ML-r²SCAN with hybrid band edges gives a-Zr₀.₆Si₀.₄O₂/GaAs (remark: a learned potential made the glass; this method failed a lab check) an electron barrier of 2.20 eV.
ML-DFT-HSE06 gives the S_N defect in barium diazide (Ba(N₃)₂) (#11) (remark: further charges may be stable) a transition level above valence band (0/-1) of 2.94 eV.
ML-r²SCAN+rVV10 gives PrAuO2 (R-3m) a formation energy of -2.32 eV/atom.
ML-DFT-r2SCAN predicts that Fe₁₇N₄Nd₂Tc (#166) (remark: 4f levels left out) has an estimated band gap of 0.00 eV.
ML-r²SCAN+rVV10 gives the C₁₆H₂₀INO₂ (010) surface (#2) an ionization potential of 5.13 eV.
ML-r²SCAN with HSE06 band edges gives Cu on Ag's site in Ag2ZnIn2Te5 (Cm) (in the growth that favours it most) (remark: further charges may be stable) a formation energy with Fermi level in mid gap of 0.09 eV.
ML-DFT-r2SCAN gives MgRhTl (#63) a shear modulus of 26.7 GPa.
ML-DFT-r2SCAN gives monocalcium dialuminate (CaAl₄O₇) (#15) an estimated band gap of 4.79 eV.
ML-r²SCAN+rVV10 with HSE06 band edges gives Fd-3m C(111) on C2/m AlNbO4(001) a valence offset (film less substrate) of 2.28 eV.
ML-DFT-r2SCAN gives Cr₄Ni₃O₉ (#15) a static dielectric constant of 11.3.
ML-DFT-r2SCAN gives melt-quenched amorphous Hf₀.₇₇Si₀.₁₅Zr₀.₀₈O₀.₈N₀.₈ (remark: a learned potential made the glass) a static dielectric constant of 22.4.
ML-DFT-r2SCAN gives Co₆Ir₃₀ThZr₂ (#25) a shear modulus of 158 GPa.
ML-r²SCAN+rVV10 predicts that Cs2GeI2Br4 (I4/mmm) has a formation energy of -1.21 eV/atom.
an ML model of a dielectric-dependent hybrid + SOC predicts that the interface of LaAlO₃ with BaSnO₃, (001) orientation, at the in-plane lattice constant of NdScO₃ (remark: this method failed a lab check) has an electron barrier from the first layer into the second of -2.34 eV.
ML-r²SCAN+rVV10 with HSE06 band edges predicts that a Tl(0001)/LaGaO₃(100) (orthorhombic perovskite type) stack has an electron barrier of 1.73 eV.
ML-DFT-r2SCAN gives the (101) surface of CuTaVS4 (Imma) a work function of 4.55 eV.
ML-DFT-r2SCAN predicts that GaMg₂N₄P (#31) has a mean lattice thermal conductivity with one isotope of each element at 300 K by the Boltzmann equation in r2SCAN of 48 W/(m K).
ML-DFT-r2SCAN gives TaB in contact with Cd₂SeTe(001) an interface energy of 1.83 J/m².
ML-DFT-r2SCAN predicts that CaMgRu₂Si₄ (#13) has a shear modulus of 63 GPa.
ML-r²SCAN+rVV10 with HSE06 band edges gives PbSe(111) on a BiPO₄(101̄0) substrate a valence offset (film less substrate) of 3.84 eV.
ML-HSE06 + SOC gives the interface of Ge with Si₁₋ₓGeₓ (x = 0.59375), (110) orientation, at the in-plane lattice constant of Si₀.₆₂₅Ge₀.₃₇₅ (remark: this method failed a lab check) a hole barrier from the first layer into the second of 0.44 eV.
ML-r²SCAN with HSE06's shift predicts that melt-quenched amorphous (SiO₂)₀.₇₀₁(B₂O₃)₀.₁₆₂(Na₂O)₀.₁₃₆ (remark: a learned potential made the glass; this method failed a lab check) has an estimated Tauc gap of 6.79 eV.
ML-DFT-HSE06 gives Cs₂KSe₄U (#10) an estimated band gap of 1.74 eV.
ML-DFT-r2SCAN predicts that the neutral Vac_Pd defect in C₃Pd₂Ti₅ (#166) (palladium chemical potential at its upper limit) has a formation energy of 1.71 eV.
ML-DFT-r2SCAN predicts that melt-quenched amorphous Ti₂₈B₁₉C₄₄N₉ (at.%, density 2.850 g/cm³) (remark: a learned potential made the glass) has a static dielectric constant of 16.0.
ML-HSE06 + SOC predicts that InP/Al0.25Ga0.75As0.0625Sb0.9375 on GaSb(001) (remark: this method failed a lab check) has an electron barrier from the first layer into the second of 0.59 eV.
ML-HSE06 + SOC predicts that the interface of InₓAl₁₋ₓP (x = 0.0625) with Ge, (001) orientation, at the in-plane lattice constant of GaAs (remark: this method failed a lab check) has an electron barrier from the first layer into the second of 0.34 eV.
ML-r²SCAN with HSE06 band edges gives the Uᵢ defect in Er₃O₁₂Sb₅ (#217) (growth conditions giving the lowest defect formation energy) (remark: further charges may be stable) a formation energy with Fermi level in mid gap of 4.61 eV.
ML-r²SCAN+rVV10 with HSE06 band edges predicts that a ZrRu(100) contact to LaInO₃(001) (remark: this method failed a lab check) has an electron barrier of 0.93 eV.
ML-r²SCAN+rVV10 with HSE06 band edges gives Ru(0001) on NaF(110) (rock salt structure) an electron barrier of 3.56 eV.
ML-DFT-r2SCAN predicts that SrCo4Ga8 (I4/mmm) has a resistivity at 300 K of 35.6 μΩ cm.
ML-DFT-r2SCAN predicts that melt-quenched amorphous Se₄₂S₅₈ (at.%) (remark: a learned potential made the glass) has a static dielectric constant of 5.92.